| Crystal | Space group | System | Method | Remark | Result |
|---|---|---|---|---|---|
| 63GeO2-26WO3-11SiO2 glass (mol%) | - | - | ML-r2SCAN with HSE06's shift | a learned potential made the glass; this method failed a lab check | predicted Tauc gap 4.6 eV |
| In0.125Al0.875P/Al0.25Ga0.75As on GaAs(110) | - | - | ML-HSE06+SOC | this method failed a lab check | hole barrier from the first layer into the second -0.7 eV |
| amorphous Si34Ga28Ni22Zn16 oxide | - | - | ML-r2SCAN with HSE06's shift | a learned potential made the glass; this method failed a lab check | predicted Tauc gap 4.2 eV |
| Pd(111) on Ni2Si(101) (Co2Si structure) | - | - | ML-r2SCAN+rVV10 | this method failed a lab check | work of separation 4.0 J/m² |
| ZnWO3F2 | Cmcm | Mn on Zn's site, in the growth that favours it most | ML-r2SCAN with HSE06 band edges | further charges may be stable | formation energy with Fermi level in mid gap -0.7 eV |
| DyInI3Br | Pc, no. 7 | - | ML-r2SCAN+rVV10 | - | bulk modulus 13 GPa |
| Y2B2SnSi | Amm2, no. 38 | - | ML-r²SCAN | - | plasma frequency 4.2 eV |
| Rh2InTe | P21/c | - | ML-r²SCAN | without LO-TO splitting | highest zone-center phonon frequency 224 cm⁻¹ |